These calculated values have been blurred a little, so none is exact

{"formula": "4H-SiC", "case": "Al occupying one Si site paired with substitutional Sc on the Si site at nearest-neighbour distance", "xc": "approximate HSE06", "0/-1 level below the conduction band minimum [eV]": 2.44}